Estimates, from a fitted model

Columns: ML-estimated fundamental gap [eV]; ML-estimated shear modulus [gigapascals]; ML-estimated atomic volume [Å³]; ML-estimated static permittivity
Sr2CuO2F2, 2.13 50 14.16 10.6
KCu₀.₅I₁.₅BiS₃, 1.16 10.6 29.6 13.6
P0.8As0.2, 0.28 23.4 20.0 13.1
SrCrBr₂O₅, 2.23 13.9 18.21 8.0
CeMg₃P₃, 0.89 38.1 22.0 19.8
PrYbS₃, 1.74 35.3 22.9 19.7
tetragonal HgGa₂Se₀.₃₂Te₃.₆₈ (No. 82), 1.25 18.6 30.6 13.9
Tl₀.₆₈Ag₀.₂₈₂Cu₀.₀₁₈InTe₂, 0.79 13.7 32.1 31.7
GeS₀.₈Se₁.₂, 2.54 11.7 26.9 8.0
Li₂Ga₂SnS₆, 3.13 18.7 21.8 8.6
Rb₄CuBi₂Br₁₂, 1.69 7.0 34.8 10.2
CrSiSe₀.₂₅Te₂.₇₅, 0.42 18.9 26.6 15.5
cubic Y₁.₈₉Zn₀.₁₁F₃ (No. 206), 1.90 32.7 16.61 9.6
Li₃SmN₂, 1.94 68 11.44 23.4
In₀.₂Ga₀.₆As₀.₈P₀.₄, 1.17 35.5 22.2 15.4
Ti₀.₇Sb₀.₃S₂, 0.88 23.8 20.7 103
Gd₂Ge₃Se₃, 0.85 35.6 22.7 20.0
sulfur monoxide, 3.51 6.5 19.49 4.35
Sr₂Cu₃S₄I₂, 1.88 17.8 24.1 10.1
rhombohedral Na₂SrSn₀.₆Ge₀.₄S₄ (No. 161), 3.24 15.7 23.7 11.3
CsRb₂BiCl₆, 3.30 7.3 35.0 9.4
Cs₂GeI₂Br₄, 1.71 5.8 37.8 7.5
Ba₅Si₀.₁Sn₁.₉As₆, 0.55 21.5 32.6 17.6
tetragonal Sr₄Sb₂O (No. 139), 1.32 28.5 30.1 22.4